Properties predicted by machine learning (not calculations)

We ran ML-r2SCAN on Y₄In₄Fe₅ in #71 and found that its plasma frequency ω_p is 2.09 eV.

We ran ML-r2SCAN on the (100) surface of Ca3SrSi2O8 in C2 and found that its E_surf is 1.05 J/m².